Learned estimates of DFT results for real and hypothetical materials (not calculations):

At the ML-r2SCAN with HSE06's shift level, melt-quenched amorphous aluminum hafnium silicon oxide (Hf/(Al+Hf+Si) = 0.34, Si/(Al+Hf+Si) = 0.22) (remark: a learned potential made the glass; this method failed a lab check) shows a predicted Tauc gap of 5.95 eV. At the ML-r2SCAN with HSE06's shift level, melt-quenched amorphous silicon magnesium boron oxide (Mg/(Si+Mg+B) = 0.35, B/(Si+Mg+B) = 0.05) (remark: a learned potential made the glass; this method failed a lab check) shows a predicted Tauc gap of 6.23 eV. At the ML-r2SCAN with HSE06's shift level, melt-quenched amorphous SiLaON (30 at.% Si, 11.6 at.% La, 20.4 at.% O and 38 at.% N) (remark: a learned potential made the glass; this method failed a lab check) shows a predicted Tauc gap of 4.22 eV. According to ML-r2SCAN with HSE06's shift, amorphous Si41H42Al17 oxide (remark: a learned potential made the glass; this method failed a lab check) has a predicted Tauc gap of 6.82 eV. According to ML-r2SCAN with HSE06's shift, melt-quenched amorphous zirconium sodium tungsten oxide (Na/(Zr+Na+W) = 0.26, W/(Zr+Na+W) = 0.07) (remark: a learned potential made the glass; this method failed a lab check) has a predicted Tauc gap of 4.65 eV. At the ML-r2SCAN with HSE06's shift level, amorphous Sb34As22Te44 (remark: a learned potential made the glass; this method failed a lab check) shows a predicted Tauc gap of 0.57 eV. At the ML-r2SCAN with HSE06's shift level, melt-quenched amorphous barium germanium oxide (Ge/(Ba+Ge) = 0.32) (remark: a learned potential made the glass; this method failed a lab check) shows a predicted Tauc gap of 4.44 eV. According to ML-r2SCAN with HSE06's shift, melt-quenched amorphous NbWLaON (17.1 at.% Nb, 10.5 at.% W, 4.1 at.% La, 44.4 at.% O and 23.9 at.% N) (remark: a learned potential made the glass; this method failed a lab check) has a predicted Tauc gap of 3.15 eV. According to ML-r2SCAN with HSE06's shift, melt-quenched amorphous lanthanum scandium aluminum hafnium oxide (Sc/(La+Sc+Al+Hf) = 0.37, Al/(La+Sc+Al+Hf) = 0.12, Hf/(La+Sc+Al+Hf) = 0.11) (remark: a learned potential made the glass; this method failed a lab check) has a predicted Tauc gap of 5.40 eV. At the ML-r2SCAN with HSE06's shift level, amorphous Ti72Bi23W5 oxide (remark: a learned potential made the glass; this method failed a lab check) shows a predicted Tauc gap of 3.73 eV. At the ML-r2SCAN with HSE06's shift level, melt-quenched amorphous As-Se-Ge-Si (29 at.% Se, 26 at.% Ge and 14 at.% Si, balance As) (remark: a learned potential made the glass; this method failed a lab check) shows a predicted Tauc gap of 0.93 eV. At the ML-r2SCAN with HSE06's shift level, melt-quenched amorphous Se-Ge-In (29 at.% Ge and 14 at.% In, balance Se) (remark: a learned potential made the glass; this method failed a lab check) shows a predicted Tauc gap of 1.11 eV. According to ML-r2SCAN with HSE06's shift, amorphous Ge28As33Te22Se17 (remark: a learned potential made the glass; this method failed a lab check) has a predicted Tauc gap of 0.74 eV. At the ML-r2SCAN with HSE06's shift level, melt-quenched amorphous AlYON (30 at.% Al, 18.4 at.% Y, 9.3 at.% O and 42.3 at.% N) (remark: a learned potential made the glass; this method failed a lab check) shows a predicted Tauc gap of 3.49 eV. At the ML-r2SCAN with HSE06's shift level, melt-quenched amorphous aluminum phosphorus silicon oxide (Al<sub>0.77</sub>P<sub>0.17</sub>Si<sub>0.06</sub>O<sub>1.7</sub>) (remark: a learned potential made the glass; this method failed a lab check) shows a predicted Tauc gap of 6.17 eV. According to ML-r2SCAN with HSE06's shift, amorphous B51P49 oxide (remark: a learned potential made the glass; this method failed a lab check) has a predicted Tauc gap of 7.63 eV.